Machine-learning estimates, not calculations

ML-estimated r2SCAN+rVV10 gives hcp Os (0001) on top of rhombohedral LaCuO3 (11-20) an interfacial work of separation of 2.91 J/m².
ML-estimated r2SCAN+rVV10 gives hexagonal VB2 (10-12) on top of hexagonal Nb3Se4 (10-10) an interfacial work of separation of 2.12 J/m².
ML-estimated r2SCAN+rVV10 gives monoclinic Pt5Se4 (001) on top of bcc Mo (110) an interfacial work of separation of 2.95 J/m².
ML-estimated r2SCAN+rVV10 gives Pnma Ca2Sn(001) on I4/mmm Ca2ZnN2(001) an interfacial work of separation of 0.88 J/m².
ML-estimated r2SCAN+rVV10 gives tetragonal HfH2 (101) on top of bcc Ta (110) an interfacial work of separation of 3.76 J/m².
ML-estimated r2SCAN+rVV10 predicts that monoclinic NbSb2 (20-1) on top of cubic Ir (100) has an interfacial work of separation of 3.4 J/m².
ML-estimated r2SCAN+rVV10 predicts that cubic CoSi2 (111) on top of hexagonal Pt2Si3 (0001) has an interfacial work of separation of 3.33 J/m².
ML-estimated r2SCAN+rVV10 gives Pm-3m YAg(110) on Pm-3n Mo3Ge(110) an interfacial work of separation of 3.2 J/m².
ML-estimated r2SCAN+rVV10 predicts that orthorhombic HfSi2 (010) on top of β′-NbRu (110) has an interfacial work of separation of 4.91 J/m².
ML-estimated r2SCAN+rVV10 predicts that orthorhombic FeAl3Si2 (100) on top of rock-salt TbTe (100) has an interfacial work of separation of 1.1 J/m².
ML-estimated r2SCAN+rVV10 gives Fm-3m TiC(100) on P63/mmc Mg(10-11) an interfacial work of separation of 2.14 J/m².
ML-estimated r2SCAN+rVV10 predicts that cubic HfW2 (100) on top of rhombohedral Bi3Se4 (0001) has an interfacial work of separation of 3.38 J/m².
ML-estimated r2SCAN+rVV10 predicts that Sc (0001) deposited on C-terminated WC (0001) (remark: this method has passed no lab check, and failed one on pairs that react) has an interfacial work of separation of 7.85 J/m².
ML-estimated r2SCAN+rVV10 gives orthorhombic Ni2Ge (100) on top of orthorhombic SrH2 (100) (remark: this method failed a lab check: work of separation) an interfacial work of separation of 1.93 J/m².
ML-estimated r2SCAN+rVV10 predicts that trigonal Ti2O (01-11) on top of perovskite SrBiO3 (011) (remark: this method failed a lab check: work of separation) has an interfacial work of separation of 4.09 J/m².
ML-estimated r2SCAN+rVV10 predicts that orthorhombic CaAg (111) on top of tetragonal Ta2Si (101) has an interfacial work of separation of 2.11 J/m².
ML-estimated r2SCAN+rVV10 gives rhombohedral KTbS2 (10-14) on top of tetragonal InGaP2 (100) [zincblende (110)] an interfacial work of separation of 0.61 J/m².
ML-estimated r2SCAN+rVV10 gives tetragonal PdHg (101) on top of cubic ScAl3 (100) an interfacial work of separation of 2.91 J/m².
ML-estimated r2SCAN+rVV10 gives Hf (0001) deposited on HfN (110) (remark: this method has passed no lab check, and failed one on pairs that react) an interfacial work of separation of 3.76 J/m².
ML-estimated r2SCAN+rVV10 gives CuAu (101) deposited on MoN-terminated MoN (11−20) (remark: this method has passed no lab check, and failed one on pairs that react) an interfacial work of separation of 2.8 J/m².
ML-estimated r2SCAN+rVV10 predicts that CuPd (110) deposited on KMgF3 (110) (remark: this method failed a lab check: a work of adhesion's change between two substrates) has an interfacial work of separation of 0.53 J/m².
ML-estimated r2SCAN+rVV10 gives tetragonal Pd4S (100) on top of mullite-type Bi2Al4O9 (010) (remark: this method failed a lab check: work of separation) an interfacial work of separation of 0.84 J/m².
ML-estimated r2SCAN+rVV10 predicts that Fm-3m BaF2(110) on I-42d AgGaTe2(101) has an interfacial work of separation of 0.39 J/m².
ML-estimated r2SCAN+rVV10 predicts that monoclinic NbAs2 (20-1) on top of orthorhombic CaH2 (100) (remark: this method failed a lab check: work of separation) has an interfacial work of separation of 1.51 J/m².
ML-estimated r2SCAN+rVV10 gives fcc Rh (110) on top of CsCl-type NdZn (100) an interfacial work of separation of 4.45 J/m².
ML-estimated r2SCAN+rVV10 gives hexagonal NdGa2 (0001) on top of hexagonal NbSi2 (0001) an interfacial work of separation of 3.02 J/m².
ML-estimated r2SCAN+rVV10 predicts that cubic ZrN (100) on top of rhombohedral NaLuS2 (0001) (remark: this method failed a lab check: work of separation) has an interfacial work of separation of 0.59 J/m².
ML-estimated r2SCAN+rVV10 gives cubic C (100) on top of cubic Cs2PtCl6 (100) an interfacial work of separation of 0.21 J/m².
ML-estimated r2SCAN+rVV10 predicts that Ru (0001) deposited on Al-terminated AlB2 (0001) (remark: this method has passed no lab check, and failed one on pairs that react) has an interfacial work of separation of 4.62 J/m².
ML-estimated r2SCAN+rVV10 predicts that β-Mo2N (001) on top of cubic CoSi (110) has an interfacial work of separation of 3.34 J/m².
ML-estimated r2SCAN+rVV10 gives tetragonal Mo3B2 (100) on top of tetragonal Ti5Se4 (110) an interfacial work of separation of 2.38 J/m².
ML-estimated r2SCAN+rVV10 predicts that orthorhombic Cr3C2 (001) on top of cubic HoTl (100) has an interfacial work of separation of 3.7 J/m².